Machine-learning estimates, not calculations

The copper–potassium complex (Cu_i–K_i) in c-Si was studied in surrogate HSE, where its binding energy for neutral defects (positive means attraction) equals 0.33 eV.
The beryllium–yttrium complex (Be_Al–Y_Al) in corundum (Al2O3) was studied in ML-HSE, where its binding energy for (Be_Al-Y_Al) (q = 0) from Be_Al (q = 0) + Y_Al (q = 0) (positive means attraction) equals 0.51 eV.